At the ML-r2SCAN+rVV10 with HSE06 band edges level, a LiCoO2(0001) [R-3m]/GaP(110) [F-43m] stack shows a valence band discontinuity ΔE<sub>v</sub> (positive if higher in LiCoO<sub>2</sub>) of -0.01 eV.

At the ML-r²SCAN level, the IrO<sub>6</sub>Sr<sub>2</sub> (31-1) surface (space group P2/m) shows an E<sub>vac</sub> − E<sub>F</sub> of 5.57 eV.